{"compound": "crystalline CuIr on amorphous ZrO2", "method": "ML-DFT (r2SCAN)", "remark": "a learned potential made the glass; this method failed a lab check", "effective work function (EWF) [eV]": 4.8}
{"compound": "BaMgN3", "space_group": "C2", "method": "ML-r2SCAN+rVV10", "unscreened plasma frequency [eV]": 2.0}
{"compound": "1L-α-In2Se3 (tetrahedral In down)/Au(110) interface", "method": "ML-r2SCAN+rVV10 with HSE06 band edges", "remark": "this method failed a lab check", "electron Schottky barrier [eV]": 0.3}
{"compound": "EuSr3N2I2", "space_group": "No. 156", "method": "ML-r2SCANh", "clamped-ion dielectric permittivity ε(∞)": 5.2}
{"compound": "interface between AgMg(110) and CaF2(110)", "method": "ML-r2SCAN+rVV10 with HSE06 band edges", "electron Schottky barrier [eV]": 2.6}
{"compound": "AgCa3Sr3BaSb5", "space_group": "No. 50", "method": "ML-hybrid DFT (HSE06)", "clamped-ion dielectric permittivity ε(∞)": 9}
{"compound": "PtRhCa2P", "space_group": "No. 229", "method": "ML-DFT (r2SCAN)", "unscreened plasma frequency [eV]": 4.2}
{"compound": "Zn(NH2)F", "space_group": "I4mm", "method": "ML-hybrid DFT (HSE06)", "predicted VBM–CBM gap [eV]": 4.6}
{"compound": "Al7Tl3S12", "space_group": "No. 4", "method": "ML-r2SCAN and r2SCAN+rVV10", "clamped-ion dielectric permittivity ε(∞)": 4.9}
{"compound": "amorphous Hf82Si9Al6Ta3 oxide", "method": "ML-r2SCAN+rVV10", "remark": "a learned potential made the glass", "mass density ρm [g/cc]": 8.5}
{"compound": "MnFe4B2P", "space_group": "I4/mcm", "system": "Fe and Mn on each other's sites, charge: 0", "method": "ML-DFT (r2SCAN)", "defect formation energy E_form of a closely spaced antisite pair [eV]": 0.0}
{"compound": "Mo in Ru at 500 K", "method": "ML-DFT (r2SCAN)", "free energy of grain boundary segregation [eV]": -0.2}
{"compound": "amorphous SiO2-B2O3-TiO2 (molar ratio 76:11.7:12.3)", "method": "ML-DFT (r2SCAN)", "remark": "a learned potential made the glass", "static dielectric constant": 4.3}
{"compound": "Hf5Te4", "space_group": "No. 87", "system": "(1 0 0) face", "method": "ML-DFT-PBEsol", "work function φ [eV]": 3.5}
{"compound": "Sc2VO7H3", "space_group": "No. 12", "method": "ML-DFT (r2SCAN)", "hole mass [m_e]": 5}
{"compound": "Zr4GeNi", "space_group": "No. 124", "system": "(3 1 0) face", "method": "ML-DFT (r2SCAN)", "surface energy [J/m²]": 1.9}